According to ML-HSE06 + spin-orbit coupling, the junction between InP and CdS0.75Se0.125Te0.125, strained to InP (001) (remark: this method failed a lab check) has an electron barrier from the first layer into the second of -0.21 eV.